Within ML-r²SCAN+rVV10 with HSE06 band edges, the point defect V(Cs) in hexagonal CsCaBr3 [No. 194] (defect formation energy minimized over growth conditions) (remark: further charges may be stable) is found to have a defect formation energy with EF halfway between the VBM and CBM of 0.15 eV.
The point defect Ba(i) in orthorhombic Ba6Sr4Se3S2N10 [No. 61] was studied in ML-DD-RSH-CAM (remark: further charges may be stable), where its (+/0) defect level above the top of the valence band equals 2.60 eV.
Within ML-r²SCAN+rVV10 with HSE06 band edges, the rock salt-type potassium chloride (001)–zirconium(0001) interface is found to have an Ec − EF at the interface of 1.55 eV.
cubic LaY6Te8 [No. 225] was studied in ML-DFT-HSE06, where its predicted energy gap equals 0.00 eV.